A fitted model's guesses for possibly hypothetical materials

When a Mg-on-In antisite (Mg_In) in MgInAsS (space group R3m) (at the chemical potential limit most favorable to the defect) is calculated with ML-r2SCAN+rVV10 with HSE06 band edges (remark: further charges may be stable), the formation energy with Fermi level in mid gap is 0.72 eV. When a missing S atom (v_S) in MnMoS₄ (manganese molybdenum sulfide) (space group P-6m2) (at the chemical potential limit most favorable to the defect) is calculated with ML-r2SCAN+rVV10 with HSE06 band edges (remark: further charges may be stable), the formation energy with Fermi level in mid gap is 1.70 eV. We ran ML-r2SCAN with HSE06 band edges on Ba on Rb's site in Rb2KGaAs2 (space group Ibam) (in the growth that favours it most) (remark: further charges may be stable) and found that its formation energy with Fermi level in mid gap is 0.22 eV. When Cl on O's site in AlV3O9 (space group C2/c) (in the growth that favours it most) is calculated with ML-r2SCAN with HSE06 band edges (remark: further charges may be stable), the formation energy with Fermi level in mid gap is 0.57 eV. We ran ML-r2SCAN with HSE06 band edges on a substitutional Mg impurity at the Al site (Mg_Al) in AlGa₂BO₆ (space group P6₃22) (at the chemical potential limit most favorable to the defect) (remark: further charges may be stable) and found that its formation energy with Fermi level in mid gap is 0.47 eV. When N on Se's site in PbSe2 (space group Pa-3) (in the growth that favours it most) is calculated with ML-r2SCAN+rVV10 with HSE06 band edges (remark: further charges may be stable), the formation energy with Fermi level in mid gap is 2.07 eV. We ran ML-r2SCAN with HSE06 band edges on a substitutional Co impurity at the Mg site (Co_Mg) in Li₂MgSi (lithium magnesium silicide) (space group P-43m) (at the chemical potential limit most favorable to the defect) (remark: further charges may be stable) and found that its formation energy with Fermi level in mid gap is 1.12 eV. When a missing Rb atom (v_Rb) in Rb₃GdSb₂O₆ (space group P-3m1) is calculated with an ML model of the study of a defect (r2SCAN, against HSE06's band edges) (remark: further charges may be stable), the defect's formation energy in mid-gap, under the growth that favours it is 0.41 eV. We ran ML-r2SCAN with HSE06 band edges on Si on Al's site in YAl3(BO3)4 (space group R32) (in the growth that favours it most) (remark: further charges may be stable) and found that its formation energy with Fermi level in mid gap is 0.55 eV. When an Ag-on-F antisite (Ag_F) in AgS₂O₆F₂ (space group P2₁/c) (at the chemical potential limit most favorable to the defect) is calculated with ML-r2SCAN with HSE06 band edges (remark: further charges may be stable), the formation energy with Fermi level in mid gap is 1.10 eV. We ran an ML model of the study of a defect (r2SCAN, against HSE06's band edges) on interstitial N in Mg2TiO4 (space group P2/c) (remark: further charges may be stable) and found that its defect's formation energy in mid-gap, under the growth that favours it is 5.67 eV. We ran an ML model of the study of a defect (r2SCAN, against HSE06's band edges, with one trapped carrier's self-interaction removed) on Pr on In's site in InAl3N4 (space group Cm) (remark: further charges may be stable) and found that its defect's formation energy in mid-gap, under the growth that favours it is 1.94 eV. We ran ML-r2SCAN with HSE06 band edges on a Sc-on-Ga antisite (Sc_Ga) in ordered Sc₀.₁₂₅Ga₀.₈₇₅N (space group Cm) (at the chemical potential limit most favorable to the defect) (remark: further charges may be stable) and found that its formation energy with Fermi level in mid gap is 0.57 eV. We ran ML-r2SCAN with HSE06 band edges on a missing Te atom (v_Te) in In(TeO₃)Br (space group P2₁/c) (at the chemical potential limit most favorable to the defect) (remark: further charges may be stable) and found that its formation energy with Fermi level in mid gap is 4.55 eV. We ran ML-r2SCAN with HSE06 band edges on Sb on Se's site in Sb2Se3 (space group Pnma) (in the growth that favours it most) (remark: further charges may be stable) and found that its formation energy with Fermi level in mid gap is 0.73 eV. We ran ML-r2SCAN with HSE06 band edges on an Ag self-interstitial (Agᵢ) in CsAgAu₂Se₂ (cesium silver gold selenide) (space group C2/m) (at the chemical potential limit most favorable to the defect) (remark: further charges may be stable) and found that its formation energy with Fermi level in mid gap is 1.11 eV. We ran an ML model of the study of a defect (r2SCAN, against HSE06's band edges) on Au in an interstitial position (Auᵢ) in MoO₂(TeO₃) (space group P2₁/m) (remark: further charges may be stable) and found that its defect's formation energy in mid-gap, under the growth that favours it is 1.55 eV. When a substitutional Si impurity at the C site (Si_C) in ZnH₂C₄O₄ (space group C2/c) is calculated with an ML model of the study of a defect (r2SCAN, against HSE06's band edges, with one trapped carrier's self-interaction removed) (remark: further charges may be stable), the defect's formation energy in mid-gap, under the growth that favours it is 3.31 eV. We ran ML-r2SCAN+rVV10 with HSE06 band edges on a substitutional Mg impurity at the In site (Mg_In) in ordered In₀.₇₅Al₀.₂₅Sb (space group P-43m) (at the chemical potential limit most favorable to the defect) (remark: further charges may be stable) and found that its formation energy with Fermi level in mid gap is 0.28 eV. We ran an ML model of the study of a defect (r2SCAN+rVV10, against HSE06's band edges, with one trapped carrier's self-interaction removed) on a substitutional Te impurity at the I site (Te_I) in ZnGe₂I₆ (space group Fdd2) (remark: further charges may be stable) and found that its defect's formation energy in mid-gap, under the growth that favours it is 0.23 eV. When a substitutional F impurity at the O site (F_O) in CCa₂O₃ (space group Immm) (at the chemical potential limit most favorable to the defect) is calculated with ML-r2SCAN with HSE06 band edges (remark: further charges may be stable), the formation energy with Fermi level in mid gap is 1.46 eV. When a missing Na atom (v_Na) in Na₃AlCr₂S₆ (sodium aluminum chromium sulfide) (space group C2/m) (at the chemical potential limit most favorable to the defect) is calculated with ML-r2SCAN+rVV10 with HSE06 band edges (remark: further charges may be stable), the formation energy with Fermi level in mid gap is 0.04 eV. We ran an ML model of the study of a defect (r2SCAN+rVV10, against HSE06's band edges) on a substitutional Pb impurity at the Te site (Pb_Te) in MgBeTe₂ (magnesium beryllium telluride) (space group I-42d) (remark: further charges may be stable) and found that its defect's formation energy in mid-gap, under the growth that favours it is 2.83 eV. We ran ML-r2SCAN+rVV10 with HSE06 band edges on Co on B's site in B2Se2S (space group C2/m) (in the growth that favours it most) (remark: further charges may be stable) and found that its formation energy with Fermi level in mid gap is 1.30 eV.